Sc4Ag2Al [R-3m] was studied in ML-r2SCAN meta-GGA, where its reflectance (450 nm) equals 43.3 %.